Crystal, Symmetry, System, Functional, Remark, Result
LaIr2 on a BAs (001) substrate, -, -, ML-r²SCAN with HSE06 band edges, this method failed a lab check, electron barrier 1.3 eV
a-Si0.8Ta0.2O1.53N0.38/AlGaAs2 stack, -, -, ML-r²SCAN with hybrid band edges, a learned potential made the glass; this method failed a lab check, electron barrier 1.4 eV
MnSi2B2O8, Pnma, (010) surface, ML-r²SCAN, -, ionization potential 6.3 eV
amorphous As40Sb12Te48, -, -, ML-r²SCAN+D3, a learned potential made the glass, formation energy 0.1 eV/atom
Ti4GaAl5, P4/m, "neutral Ga vacancy (V_Ga), Ga-rich conditions", ML-r²SCAN, -, formation energy 2.4 eV
Zr6IrAg, R-3, -, ML-r²SCAN, -, formation energy -0.2 eV/atom
C6H6N2OS2, P21, -, ML-r²SCAN+rVV10, -, electron effective mass 5 m_e
Sr2Th7O16, R-3, -, ML-r²SCAN+rVV10, -, estimated band gap 4.5 eV
Zr2TaN2, C2/c, (131) slab, ML-r²SCAN, -, work function 3.0 eV
monolayer ZrS3 on ZrSiS, -, -, ML-r²SCAN+rVV10 with HSE06 band edges, this method failed a lab check, electron barrier 0.2 eV
monolayer WSe2 on VTe2, -, -, ML-r²SCAN+rVV10, -, unrelaxed work of separation 0.3 J/m²
Nd3HfAs2F7, P63/mmc, -, ML-r²SCAN, -, static dielectric constant 29